crystal	space group	case	theory	remark	result
monoclinic Li₃Mg₂PtO₆	C2/m, no. 12	-	ML-r²SCAN+U	-	predicted band-gap energy 0.0 eV
(041)-oriented orthorhombic Tl₃In₂SnTe₅ surface	C222₁, no. 20	-	ML-r²SCAN+rVV10	-	vacuum work function 4.4 eV
In0.4375Al0.5625As/InP on GaP(001)	-	-	ML-HSE06+SOC	this method failed a lab check	band offset CBM(InP) − CBM(In₀.₄₃₇₅Al₀.₅₆₂₅As) -0.2 eV
tetragonal SrCoC	P4/nmm, no. 129	-	ML-r²SCAN+rVV10	-	shear modulus G 36 GPa
MgB2O4	C222	B and Mg on each other's sites, charge: 0	ML-r²SCAN	-	swap energy ΔE_swap for two nearby atoms 3.7 eV
(115)-oriented tetragonal Mg₃ZnGa₁₂ surface	P4/mmm, no. 123	-	an ML model of the study of adsorption in HSE06+D4 (starting from r²SCAN's structures)	-	HSE06+D4 adsorption energy of hydrogen 0.2 eV
trigonal Cd₃In₄Pd₄Pt₁₂Au	P3, no. 143	-	ML-r²SCAN	-	bulk modulus 181 GPa
rhombohedral GdAsSe₂	R3̄m, no. 166	-	ML-r²SCAN	-	predicted band-gap energy 0.3 eV
KZnF₃(110)/hexagonal MoS₂(0001) heterojunction	-	-	ML-r²SCAN+rVV10 with HSE06 band edges	-	band offset VBM(KZnF₃) − VBM(MoS₂) -3.5 eV
(021)-oriented monoclinic ThHfN₂Se surface	Cc, no. 9	-	ML-r²SCAN	-	surface energy γ 1.2 J/m2
Sr4Bi6Te6PdSe6	P3m1	-	ML-r²SCAN and r²SCAN+rVV10	-	static ε_r 57
tetragonal Cu₂InGaS₄	I4̄, no. 82	F on the S site, in the growth that favours it most	ML-r²SCAN with HSE06 band edges	further charges may be stable	defect formation energy at mid-gap 1.2 eV
tetragonal KYTe₄	P4/nbm, no. 125	-	ML-r²SCAN	-	r2SCAN high-frequency relative permittivity 9
SrMgZnN2	C2/m	-	ML-r²SCAN	-	effective mass of electrons 0.24 m₀
orthorhombic Ce₂Mo₇N₁₄	C222₁, no. 20	-	ML-GGA-PBEsol	-	bulk modulus 221 GPa
(001)-oriented monoclinic V₇Si₄₅ surface	C2/m, no. 12	-	ML-r²SCAN	-	vacuum work function 4.8 eV
BL ScHCl	-	-	ML-r²SCAN+rVV10	this method failed a lab check	separation work 0.23 J/m2
(010)-oriented orthorhombic Ba₂CuInS₄ surface	Pna2₁, no. 33	-	an ML model of the study of adsorption in HSE06 (starting from r²SCAN's structures)	-	energy of adsorption of CO from the Heyd–Scuseria–Ernzerhof (HSE06) functional -0.4 eV
rhombohedral Ca₆ScAl(BO₃)₆	R3̄, no. 148	at 300 K	ML-r²SCAN	-	isotope-pure lattice thermal conductivity (LTC) 3.0 W m-1 K-1
cubic Zn₈S₇Se	F4̄3m, no. 216	migration of the Se interstitial, path: the easiest	ML-r²SCAN+rVV10 on a learned potential's paths	-	activation barrier for hopping 0.5 eV
orthorhombic Sc₄TeS₃	Cmmm, no. 65	-	ML-r²SCAN	-	ΔH_f -1.9 eV per atom
tetragonal Hf₂Nb₃S₂	I4/mmm, no. 139	Hf_Nb–Nb_Hf double antisite, charge: 0	ML-r²SCAN	-	swap energy ΔE_swap for two nearby atoms 0.2 eV
Mg dissolved in Co (hcp) at 400 K	-	-	ML-r²SCAN	-	free energy change per solute atom on segregation from the bulk to grain boundaries -0.5 eV
triclinic KAgS₂O₇	P1̄, no. 2	-	ML-r²SCAN	without LO-TO splitting	highest Γ-point phonon frequency 1288 cm^-1